Machine-learning estimates, not calculations

orthorhombic Ge2ON2(100) with a bcc Mo(110) overlayer was studied in ML-predicted r²SCAN+rVV10 (remark: this method failed a lab check: work of separation), where its work of separation equals 3.38 J/m².

P-6m2 TaN(10-10) on R-3m SrSn2As2(0001) was studied in ML-predicted r²SCAN+rVV10, where its work of separation equals 0.53 J/m².